Wherever a method is named below, the value is a machine-learned estimate of what it would give, not a calculation or measurement. Some random noise has been added.

The ML-predicted r2SCAN interfacial dopant segregation energy for substitutional tellurium at the interface of In on Ge(001) (remark: an idealized interface) is about -2.3 eV.
What does ML-predicted r2SCAN give for the best-site segregation energy (interface minus semiconductor interior) of nitrogen at a site normally held by Si at the plane of contact between WSi$_{2}$ (MoSi2 type) and SiGe(110) (remark: an idealized interface)? about -2.3 eV.
The short answer is that the ML-predicted r2SCAN best-site segregation energy for an extra sulfur atom between lattice sites at the BaSi/Ge(111) interface (remark: an idealized interface) is -3.14 eV.
The ML-predicted r2SCAN number for the segregation energy (energy change on moving the dopant from inside the semiconductor to its most stable interface site) of an interstitial tungsten atom at the Si(110) face beneath a layer of Os (remark: an idealized interface) is about -2.25 eV.
For a system consisting of a single carbon interstitial at the buried interface of RhGa-covered Si(111) (remark: an idealized interface), the ML-predicted r2SCAN segregation energy (negative when the best interface site is more stable than a site inside the semiconductor) is about -1.66 eV.
Going by ML-predicted r2SCAN, the energy of segregation (dopant at the optimal interface site minus dopant in the semiconductor) for the gallium-on-Ge substitution at the a-Lu$_{2}$O$_{3}$/Ge(001) interface (remark: an idealized interface; a learned potential made the glass) should be -0.4 eV.
Question: For substitutional magnesium at the interface that Si(001) forms with a-La$_{2}$O$_{3}$ (remark: an idealized interface; a learned potential made the glass), what is the dopant segregation energy (best interface site relative to the semiconductor interior, negative if the interface is preferred) in ML-predicted r2SCAN? Answer: -1.9 eV.
With exchange and correlation described by ML-predicted r2SCAN, the dopant segregation energy (best interface site relative to the semiconductor interior, negative if the interface is preferred) for an interstitial palladium atom at an interface site in the a-ErLaO$_{3}$/Si(001) stack (remark: an idealized interface; a learned potential made the glass) is -0.3 eV.
When an interstitial molybdenum atom where Os meets SiGe(001) (remark: an idealized interface) is treated with ML-predicted r2SCAN, the interface segregation energy (referenced to the dopant inside the semiconductor, negative if the best interface site attracts it) is about -2.21 eV.
ML-predicted r2SCAN interfacial segregation energy for substitutional gallium on the Si site in the interfacial region of a-Hf$_{0.7}$Ga$_{0.3}$O$_{1.85}$/SiGe$_{3}$(001) (remark: an idealized interface; a learned potential made the glass): 0.13 eV.
Applied to the cobalt interstitial located at the Si(110)/Pt$_{2}$Si (ThH2 type) boundary (remark: an idealized interface), ML-predicted r2SCAN gives the minimum segregation energy (interface minus semiconductor interior, at the most favourable site) as -0.6 eV.
Based on ML-predicted r2SCAN, the segregation energy (negative when the best interface site is more stable than a site inside the semiconductor) for interstitial silver sitting between the NbO film and the Si(111) surface (remark: an idealized interface) is estimated at about -1.4 eV.
When an extra sulfur atom between lattice sites located at the Ge(001)/a-TiZrO$_{4}$ boundary (remark: an idealized interface; a learned potential made the glass) is treated with ML-predicted r2SCAN, the interfacial dopant segregation energy is -1.6 eV.
